Read every value below as a machine-learned estimate of what the stated method would give, not as a calculation or measurement. Some random noise has been added.

Our surrogate HSE06 estimate of the pair binding energy for SiGe (F-43m) containing a single Mn interstitial and Mn occupying one Ge site as nearest neighbours (remark: all defects neutral) is 2.3 eV.
Estimated interfacial segregation energy (energy at the preferred interface site, taking the semiconductor interior as zero) for substitutional C at the buried interface of ZrGe (FeB type)-covered Si(111) (remark: an idealized interface) (surrogate r2SCAN): -1.78 eV.
In the case of W(110)/orthorhombic perovskite-type YAlO3(010) with 1.1e15 S atoms per square centimetre between film and substrate (remark: this method failed a lab check: a work of adhesion's change between two substrates), the work of separation (relaxed separated slabs minus the joined interface, per unit area, with the impurity on its preferred side) from surrogate r2SCAN+rVV10 is 0.6 J/m².
The entry for the W(110)/rock salt-type HfN(110) boundary decorated with 3/4 ML of Cl (remark: not checked against measurements) records the surrogate r2SCAN work of separation after relaxation as 0.6 J/m².
The predicted work of separation for a layer of Pt3Sn(111) on a substrate of PbO(001) (litharge structure) with B at a coverage of 0.21 ML sandwiched between them (remark: not checked against measurements), using surrogate r2SCAN, is 0.11 J/m².
For rutile-type RuO2(100) coated with CuPd(110), with 0.44 ML of B at the boundary (remark: this method has passed no lab check, and failed one on pairs that react), the work of separation after relaxation at the surrogate r2SCAN+rVV10 level of theory is about 1.8 J/m².
For reference, the surrogate r2SCAN+rVV10 work of separation (relaxed separated slabs minus the joined interface, per unit area, with the impurity on its preferred side) for Ir(111) on anti-CdI2-type Ta2C(0001) with an amount of O equivalent to 0.56 ML between them (remark: this method has passed no lab check, and failed one on pairs that react) is about 1.2 J/m².
Method: surrogate HSE06; property: pairwise binding energy; structure: vanadium on the Ge sublattice directly beside N substituting for Ge in SiGe (F-43m) (remark: all defects neutral); value: 1.0 eV.
